Machine-learning estimates, not calculations

body-centered tetragonal In(001)/α-BiTaO₄(110) by ML-estimated r²SCAN+rVV10 (remark: this method failed a lab check: work of separation) → W_sep 0.79 J/m^2
cubic Mo₃Ge(100)/cubic SrTe(100) by ML-estimated r²SCAN+rVV10 (remark: this method failed a lab check: work of separation) → W_sep 1.31 J/m^2
trigonal Ni₂In₃(10-10)/hexagonal Ti(10-11) by ML-estimated r²SCAN+rVV10 → W_sep 3.84 J/m^2
fcc Au(100)/orthorhombic SrHfO₃(101) by ML-estimated r²SCAN+rVV10 (remark: this method failed a lab check: work of separation) → W_sep 1.15 J/m^2
Bi(0001) bonded to ScB₂(10−11) by ML-estimated r²SCAN+rVV10 (remark: this method has passed no lab check, and failed one on pairs that react) → W_sep 1.21 J/m^2
hexagonal Zn(0001)/rutile IrO₂(100) by ML-estimated r²SCAN+rVV10 → W_sep 2.35 J/m^2
tetragonal SrWO₄(001)/rhombohedral PrAlO₃(01-12) by ML-estimated r²SCAN+rVV10 → W_sep 1.31 J/m^2
cubic LaMg₂(100)/tetragonal SrS₂(112) by ML-estimated r²SCAN+rVV10 (remark: this method failed a lab check: work of separation) → W_sep 2.12 J/m^2
Cu(111) bonded to V₂C(111) by ML-estimated r²SCAN+rVV10 (remark: this method has passed no lab check, and failed one on pairs that react) → W_sep 3.16 J/m^2
hexagonal Pt₂Ge(10-10)/fcc Al(110) by ML-estimated r²SCAN+rVV10 → W_sep 3.51 J/m^2
tetragonal SrMoO₄(001)/rock-salt KH(100) by ML-estimated r²SCAN+rVV10 → W_sep 0.52 J/m^2
cementite-type Cr₃C(001)/rock-salt CdO(100) by ML-estimated r²SCAN+rVV10 (remark: this method failed a lab check: work of separation) → W_sep 2.62 J/m^2
Fm-3m TaN(100) on Cmcm BaPd(111) by ML-estimated r²SCAN+rVV10 → W_sep 1.32 J/m^2
cubic LuS(100)/hexagonal Cd(0001) by ML-estimated r²SCAN+rVV10 → W_sep 1.06 J/m^2
γ′-Cu₃Al(100)/orthorhombic BaCO₃(100) by ML-estimated r²SCAN+rVV10 (remark: this method failed a lab check: work of separation) → W_sep 0.68 J/m^2
Cr(110) bonded to RhSi(001) by ML-estimated r²SCAN+rVV10 (remark: this method has passed no lab check, and failed one on pairs that react) → W_sep 3.84 J/m^2
cubic TiW(100) [bcc (100)]/perovskite Ti₃AlC(110) by ML-estimated r²SCAN+rVV10 → W_sep 4.17 J/m^2
cubic SrHg(100)/AuCu3-type TmIn₃(100) by ML-estimated r²SCAN+rVV10 → W_sep 1.62 J/m^2
tetragonal TaAs(103)/tetragonal WSi₂(101) by ML-estimated r²SCAN+rVV10 → W_sep 2.07 J/m^2
A15 Nb₃Au(111)/D03 Fe₃Al(111) by ML-estimated r²SCAN+rVV10 → W_sep 4.98 J/m^2
rock-salt TbAs(100)/monoclinic CaGa₄O₇(100) by ML-estimated r²SCAN+rVV10 (remark: this method failed a lab check: work of separation) → W_sep 1.51 J/m^2
orthorhombic PdGe(111)/tetragonal InBi(001) by ML-estimated r²SCAN+rVV10 → W_sep 1.19 J/m^2
TaN(11-20) (P-62m)/tetragonal Ba₃In₂O₆(001) by ML-estimated r²SCAN+rVV10 (remark: this method failed a lab check: work of separation) → W_sep 1.52 J/m^2
413 MAX phase AlTi₄N₃(0001)/tetragonal InGaSb₂(001) [zincblende (100)] by ML-estimated r²SCAN+rVV10 (remark: this method failed a lab check: work of separation) → W_sep 2.93 J/m^2